Estimated by a model fitted to DFT

## orthorhombic FeAl6(111)/rhombohedral B(01-12) stack
ML-predicted r2SCAN+rVV10 results
remark: this method failed a lab check: work of separation
ideal work of separation (W_sep): 3.35 J/m^2

## Cmcm SrSn(010) on P42/mnm TaO2(101)
ML-predicted r2SCAN+rVV10 results
ideal work of separation (W_sep): 1.06 J/m^2

## P4/nmm LiOH(001) on P-3m1 SrMg2N2(10-11)
ML-predicted r2SCAN+rVV10 results
ideal work of separation (W_sep): 0.79 J/m^2

## Sr(111) on NiSi(011) (MnP structure)
ML-predicted r2SCAN+rVV10 results
remark: this method has passed no lab check, and failed one on pairs that react
separation work: 2.23 J/m^2